Neither calculated nor measured, every value below is a machine-learned model's estimate of what the named method would find. Some random noise has been added.

If you need the relaxed interfacial work of separation for the Ni(001)/delafossite-type PtCoO2(01-12) stack with 5.8 atoms/nm² of Zr between the layers (remark: this method has passed no lab check, and failed one on pairs that react), estimated r2SCAN+rVV10 gives 3.48 J/m².
Q: What is the estimated r2SCAN relaxed separation work for the Ag(111)/fluorite-type CoSi2(111) stack with 9.4 atoms of F per square nanometre between the layers (remark: not checked against measurements)? A: about 0.24 J/m².
The entry for NbN(001) (rock salt structure) covered first with Cl at 1/2 monolayer coverage and then with Pd(001) (remark: this method has passed no lab check, and failed one on pairs that react) records the estimated r2SCAN+rVV10 interfacial work of separation as 0.91 J/m2.
Density functional theory with estimated r2SCAN puts the work of separation (relaxed separated slabs minus the joined interface, per unit area, with the impurity on its preferred side) for the Re(0001)/Ta-ended Ta2B(001) (CuAl2 structure) interface with 6.0 atoms/nm² of Cr (remark: not checked against measurements) at 4.51 J/m2.
According to estimated r2SCAN, the work of adhesion (energy per area to part the interface into relaxed surfaces, leaving the impurity where the energy is lower) for the Mo(110)/polar orthorhombic hafnia-type ZrO2(210) interface with 1.2e15 atoms/cm² of F (remark: not checked against measurements) equals 0.79 J/m².
Modelling Cu(001)/4H-type SiC(11-20) with 3.7 O atoms per square nanometre between film and substrate (remark: not checked against measurements) with estimated r2SCAN, one finds that the work of separation after relaxation is about 2.4 J/m2.
